{"formula": "amorphous SiO2/HfO2 with an oxide layer of 75% Dy and 25% Te", "xc": "ML-DFT (r2SCAN)", "remark": "a learned potential made the glass; this method failed a lab check; the HfO2 is largely crystalline", "threshold voltage shift [V]": -0.418}
{"formula": "amorphous SiO2/HfO2 stack with an oxide layer whose cations are 75% yttrium and 25% zirconium", "xc": "ML-DFT (r2SCAN)", "remark": "a learned potential made the glass; this method failed a lab check; the HfO2 is largely crystalline", "threshold voltage shift [V]": -0.307}
{"formula": "amorphous SiO2/HfO2 stack with an oxide layer whose cations are 75% aluminum and 25% boron", "xc": "ML-DFT (r2SCAN)", "remark": "a learned potential made the glass; this method failed a lab check; the HfO2 is largely crystalline", "threshold voltage shift [V]": 0.136}
{"formula": "amorphous SiO2/HfO2 stack with an oxide layer whose cations are 75% lanthanum and 25% titanium", "xc": "ML-DFT (r2SCAN)", "remark": "a learned potential made the glass; this method failed a lab check; the HfO2 is largely crystalline", "threshold voltage shift [V]": -0.496}
{"formula": "amorphous SiO2/HfO2 stack with an oxide layer whose cations are 75% calcium and 25% titanium", "xc": "ML-DFT (r2SCAN)", "remark": "a learned potential made the glass; this method failed a lab check; the HfO2 is largely crystalline", "threshold voltage shift [V]": -0.660}
{"formula": "amorphous SiO2/HfO2 stack with an oxide layer whose cations are 50% lanthanum and 50% vanadium", "xc": "ML-DFT (r2SCAN)", "remark": "a learned potential made the glass; this method failed a lab check; the HfO2 is largely crystalline", "threshold voltage shift [V]": -0.386}
{"formula": "amorphous SiO2/HfO2 stack with an oxide layer whose cations are 75% strontium and 25% yttrium", "xc": "ML-DFT (r2SCAN)", "remark": "a learned potential made the glass; this method failed a lab check; the HfO2 is largely crystalline", "threshold voltage shift [V]": -1.012}
{"formula": "amorphous SiO2/HfO2 stack with an oxide layer whose cations are 50% europium and 50% titanium", "xc": "ML-DFT (r2SCAN)", "remark": "a learned potential made the glass; this method failed a lab check; the HfO2 is largely crystalline", "threshold voltage shift [V]": -0.224}
{"formula": "amorphous SiO2/HfO2 stack with an oxide layer whose cations are 75% lanthanum and 25% gadolinium", "xc": "ML-DFT (r2SCAN)", "remark": "a learned potential made the glass; this method failed a lab check; the HfO2 is largely crystalline", "threshold voltage shift [V]": -0.608}
{"formula": "amorphous SiO2/HfO2 stack with an oxide layer whose cations are 75% tin and 25% actinium", "xc": "ML-DFT (r2SCAN)", "remark": "a learned potential made the glass; this method failed a lab check; the HfO2 is largely crystalline", "threshold voltage shift [V]": -0.219}
{"formula": "amorphous SiO2/HfO2 with an oxide layer of 75% Ge and 25% Rb", "xc": "ML-DFT (r2SCAN)", "remark": "a learned potential made the glass; this method failed a lab check; the HfO2 is largely crystalline", "threshold voltage shift [V]": -0.700}
{"formula": "amorphous SiO2/HfO2 stack with an oxide layer whose cations are 75% titanium and 25% gadolinium", "xc": "ML-DFT (r2SCAN)", "remark": "a learned potential made the glass; this method failed a lab check; the HfO2 is largely crystalline", "threshold voltage shift [V]": -0.142}